Machine-learning estimates for materials that may not exist (not simulated directly):

When the Hf-Ni compound Hf2Ni17 (P63/mmc) is calculated with ML-DFT (r2SCAN), the predicted bandgap is 0.0 eV.
When amorphous Ge0.2Sb0.42Se0.38 is calculated with ML-r2SCAN with HSE06's shift (remark: a learned potential made the glass; this method failed a lab check), the predicted optical band gap (Tauc) is 0.5 eV.
When a Zn/diamond (110) Schottky contact is calculated with ML-DFT (r2SCAN), the interfacial energy is 3.8 J/m².
We ran ML-r2SCAN+rVV10 on ordered Cs1.5Rb0.5AuP (Pm) and found that its conduction-band effective mass is 0.4 m_e.